Surrogate-model predictions

Task: estimate the estimated HSE result for the Ge_Al–Al_N center in aluminum nitride (remark: shallow levels aren't counted).
Answer: double acceptor level (-/2-) below E_c 0.48 eV